Surrogate-model predictions

orthorhombic magnesium germanium nitride (010) on top of orthorhombic AlGaN2 (100) [wurtzite (11-20)] by surrogate r2SCAN+rVV10 => work of separation (WoS) 4.6 J m⁻²
cubic scandium arsenide (100) on top of orthorhombic zinc orthostannate (001) [spinel (100)] by surrogate r2SCAN+rVV10 (remark: this method failed a lab check: work of separation) => work of separation (WoS) 1.5 J m⁻²
rhombohedral germanium telluride (11-20) on top of orthorhombic MgTe2O5 (110) by surrogate r2SCAN+rVV10 => work of separation (WoS) 0.4 J m⁻²
orthorhombic Cu3Sn (100) on top of fcc platinum (111) by surrogate r2SCAN+rVV10 => work of separation (WoS) 4 J m⁻²
hexagonal LiPd (10-10) on top of orthorhombic Nb2B3 (111) by surrogate r2SCAN+rVV10 => work of separation (WoS) 3.4 J m⁻²
P63/mmc MnTe(0001) on P-421m BaS3(101) by surrogate r2SCAN+rVV10 => work of separation (WoS) 0.7 J m⁻²
tetragonal copper dialuminide (110) on top of hexagonal beryllium (0001) by surrogate r2SCAN+rVV10 => work of separation (WoS) 2.2 J m⁻²
tetragonal xenon difluoride (101) on top of cubic calcium sulfide (100) by surrogate r2SCAN+rVV10 => work of separation (WoS) 0.6 J m⁻²
monoclinic HgCdO2 (100) on top of c-BN (110) by surrogate r2SCAN+rVV10 => work of separation (WoS) 1.5 J m⁻²
orthorhombic scandium monogermanide (001) on top of tetragonal copper dialuminide (110) by surrogate r2SCAN+rVV10 => work of separation (WoS) 1.8 J m⁻²
hexagonal scandium diboride (10-11) on top of cubic LiZn (110) by surrogate r2SCAN+rVV10 => work of separation (WoS) 2.3 J m⁻²
cubic V3Sb (100) on top of cubic thorium mononitride (100) by surrogate r2SCAN+rVV10 => work of separation (WoS) 2.5 J m⁻²
rutile iridium oxide (100) on top of orthorhombic scandium monogermanide (111) by surrogate r2SCAN+rVV10 => work of separation (WoS) 4.2 J m⁻²
hexagonal copper(II) sulfide (0001) on top of hexagonal zinc sulfide (10-10) by surrogate r2SCAN+rVV10 (remark: this method failed a lab check: work of separation) => work of separation (WoS) 1.1 J m⁻²
P63/mmc ScTe(10-10) on Fm-3m Li2S(111) by surrogate r2SCAN+rVV10 (remark: this method failed a lab check: work of separation) => work of separation (WoS) 0.2 J m⁻²
P4/mmm TaRu(111) on P63mc MoN(10-11) by surrogate r2SCAN+rVV10 => work of separation (WoS) 4 J m⁻²